Crystal & Theory & Density [g cm⁻³] \\
\hline
a-Te-Ge-Ga-Se-Si (34 at.% Ge, 11 at.% Ga, 8 at.% Se and 3 at.% Si, balance Te) & an ML model of a learned potential & 5.1 \\